| Formula | Functional | Remark | Static dielectric constant |
|---|---|---|---|
| amorphous In45Sn33Zr22 oxide | ML-DFT-r2SCAN | a learned potential made the glass | 17.0 |
| amorphous Ge53Al47 oxynitride with 15% N | ML-DFT-r2SCAN | a learned potential made the glass | 9.0 |
| amorphous (ZnO)₀.₈₄(SiO₂)₀.₁₆ | ML-DFT-r2SCAN | a learned potential made the glass | 10.8 |
| amorphous Si53Hf30P17 oxide | ML-DFT-r2SCAN | a learned potential made the glass | 6.31 |
| amorphous Si₀.₇₇Zr₀.₁₈B₀.₀₅O₀.₈₄₈N₀.₇₅₂ | ML-DFT-r2SCAN | a learned potential made the glass | 8.5 |
| amorphous Si66Cu27Ge7 oxide | ML-DFT-r2SCAN | a learned potential made the glass | 5.19 |
| amorphous 36.1Y₂O₃·34TiO₂·15ZrO₂·15HfO₂ | ML-DFT-r2SCAN | a learned potential made the glass | 21.5 |
| amorphous Nb₅₃Si₄₇ (ρ = 2.854 g/cm³) | ML-DFT-r2SCAN | a learned potential made the glass | 17.6 |
| amorphous Zn₀.₆₁B₀.₃₉O₀.₅₇₃N₀.₄₁₅ | ML-DFT-r2SCAN | a learned potential made the glass | 10.1 |
| amorphous Na₀.₆₅Hf₀.₃₅O₀.₄₁N₀.₄₁ | ML-DFT-r2SCAN | a learned potential made the glass | 13.1 |
| amorphous Si₀.₉B₀.₀₆Mg₀.₀₄O₁.₇₈₉N₀.₀₉₄ | ML-DFT-r2SCAN | a learned potential made the glass | 4.14 |
| amorphous (PbO)₀.₉₄₇(Ga₂O₃)₀.₀₅₃ | ML-DFT-r2SCAN | a learned potential made the glass | 18.8 |